Estimated by a model fitted to DFT

| compound | functional | remark | work of separation [J/m²] |
|---|---|---|---|
| Fm-3m NbC(100) on Fm-3m Mg2Si(111) | ML-estimated r2SCAN+rVV10 | this method failed a lab check: work of separation | 1 |
| TmTl(110)/Pd16S7(110) junction | ML-estimated r2SCAN+rVV10 | - | 3.2 |
| Rb2Se(111)/AuBr(001) junction | ML-estimated r2SCAN+rVV10 | - | 0.2 |
| VH2(110)/AgScSe2(10-10) junction | ML-estimated r2SCAN+rVV10 | this method failed a lab check: work of separation | 1.2 |